crystal, space group, functional, size of hydrostatic d [pC/N]
SnTcCa3S7, P63, ML-DFT-r2SCAN, 7.48
KCaV3O9, P-6c2, ML-DFT-r2SCAN, 0.29